Output of a DFT surrogate (not calculations):

| crystal | symmetry | case | method | IP [eV] |
|---|---|---|---|---|
| FeLa2O5 | #14 | (10-2) face | ML-r2SCAN meta-GGA | 5.26 |
| BeCsTe3Y | #166 | (0001) face | ML-r2SCAN+U | 2.40 |
| HgS2Sr | #166 | (10-14) face | ML-r2SCAN+rVV10 | 5.47 |
| Ba2Sr2Al6O13 | I-43m | (110) surface | ML-r2SCAN+U | 4.44 |
| O4Rh4STe | #198 | (210) face | ML-r2SCAN meta-GGA | 5.05 |
| Bi2AsS2 | C2/m | (20-1) surface | ML-r2SCAN+rVV10 | 4.27 |
| SSeW | #174 | (20-21) face | ML-r2SCAN+rVV10 | 5.21 |
| C6H8O2 | #12 | (001) face | ML-r2SCAN meta-GGA | 5.77 |
| NaLaNb4O12 | I4/mmm | (112) surface | ML-r2SCAN+U | 7.01 |
| HfO12W4 | #2 | (-112) face | ML-r2SCAN+U | 5.48 |
| CdTe2 | #205 | (100) face | ML-r2SCAN+rVV10 | 4.85 |
| LiO6TaU | #14 | (100) face | ML-r2SCAN meta-GGA | 7.39 |